Machine-learning estimates for real and hypothetical materials

CoTl2LiF6 in Fm-3m, cubic, 300 K
functional: ML-r²SCAN
tunnelling percent of conductivity: 24.2

BTiRuO6 in P2, monoclinic
functional: ML-r²SCAN
log moment slope with log volume: 0.32

Rh6HfP4 in P-6, hexagonal
functional: ML-r²SCAN
sunlight absorbed by an opaque piece: 49.0 %

Ag3LaSe3 in R-3, rhombohedral
functional: ML-DD-r2SCANH with spin-orbit coupling
excess of the least direct gap over the band gap by DD-r2SCANH: 0.005 eV

In2Ag2SeTe3 in C2, monoclinic
functional: ML-r2SCAN and r2SCAN+rVV10
highest polar longitudinal frequency: 201 cm-1

Mo3Ba5S11 in Aem2, orthorhombic
functional: ML-r2SCAN+rVV10
vibrational free energy (600 K): -159 meV/atom

CoCaC in P42/mmc, tetragonal
functional: ML-r²SCAN
elastic constant (C33): 162 GPa

Zn8TiLi8Si7H8O32 in P-1, triclinic
functional: ML-r²SCAN
distance to the next valence band: 0.007 eV